According to ML-r2SCAN, the (110) Ga2Pt2Zn surface [P4/mbm] has an E_vac − EF of 4.42 eV.